HfRhGa (P-62m) by ML-r2SCAN => 633 nm reflectance 45.5 %
Ca2ZrAl (P4/mmm) by ML-r2SCAN => 633 nm reflectance 58.3 %
Ca3La4Lu2Pt27 (P-1) by ML-r²SCAN+rVV10 => 633 nm reflectance 59.6 %
Sc2Pd2In (P4/mbm) by ML-r2SCAN => 633 nm reflectance 53.6 %
RhCO4 (Cmmm) by ML-r2SCAN => 633 nm reflectance 19.0 %
Sr3InGaSi2 (Imm2) by ML-r2SCAN => 633 nm reflectance 40.0 %
Sr2YAg3 (P4/mmm) by ML-r2SCAN => 633 nm reflectance 45.4 %
YSn2Ti2 (I4/mmm) by ML-r2SCAN => 633 nm reflectance 49.5 %